1. Cmcm ZrSi2(010)/Pnma Sb2Se3(100) interface: ML-r2SCAN+rVV10 with HSE06 band edges (remark: this method failed a lab check) n-SBH 0.43 eV
2. P4/mbm V3B2(201) on R-3m CuGaO2(01-12): ML-r2SCAN+rVV10 with HSE06 band edges (remark: this method failed a lab check) n-SBH 0.84 eV